Predictions of a model fitted to DFT for real and hypothetical materials (not calculations)

ML-r2SCAN with hybrid band edges run on amorphous Al0.9Lu0.1O1.5 on GaN (remark: a learned potential made the glass; this method failed a lab check) finished: electron barrier = 2.45 eV
ML-r2SCAN run on cubic Ba₈MnFe₇C₈ (space group No. 217) finished: resistivity at 300 K = 123 μΩ cm
ML-HSE06 with spin–orbit coupling run on InAs/Al0.25Ga0.75Sb on InP(001) (remark: this method failed a lab check) finished: electron barrier from the first layer into the second = 1.09 eV
ML-r2SCAN with HSE06's shift run on melt-quenched amorphous TiO₂–ZrO₂–SiO₂–ZnO (57 mol% TiO₂, 16 mol% ZrO₂, 16 mol% SiO₂, 11 mol% ZnO) (remark: a learned potential made the glass; this method failed a lab check) finished: estimated Tauc gap = 4.21 eV